# A fitted model's guesses (not first-principles results)

When the Sc4C3(100)/trigonal silica(10-10) interface, fit 2 is calculated with ML-r2SCAN+rVV10 with HSE06 band edges, the band offset VBM(Sc4C3) − VBM(SiO2) is 5.4 eV.

We ran ML-r2SCAN+rVV10 on ruthenium(0001)/C40-type niobium disilicide (11−21) (remark: this method failed a lab check) and found that its interfacial work of separation is 4.8 J m⁻².

When tin(100)/rock salt-type strontium oxide (110) is calculated with ML-r2SCAN+rVV10 (remark: this method failed a lab check), the interfacial work of separation is 1.2 J m⁻².

When P_Se in BaSe3 [#113] (at the defect's most favorable μ limit) is calculated with ML-r2SCAN+rVV10 with HSE06 band edges (remark: further charges may be stable), the energy of defect formation with the Fermi level at the gap centre is 1.3 eV.

When the (102) surface plane of ScMgTi [#129] is calculated with ML-r2SCAN+rVV10, the surface energy γ is 1.4 J m⁻².

We ran ML-r2SCAN+rVV10 on Zr3U2Cl10O23 [#87] and found that its electron effective mass m* is 17 m0.

When the Zn0.75Mg0.25S0.0625Te0.9375/indium arsenide heterojunction, (110) orientation, at the in-plane lattice constant of GaSb is calculated with ML-HSE06 + spin-orbit coupling (remark: this method failed a lab check), the band offset VBM(Zn0.75Mg0.25S0.0625Te0.9375) − VBM(InAs) is -0.3 eV.

When a samarium-on-antimony antisite in Sm₃Sb₅O₁₂ [I4̄3m] is calculated with ML-DD-RSH-CAM (remark: further charges may be stable; 4f levels left out), the trap level Et − Ev (0/-) is 3.9 eV.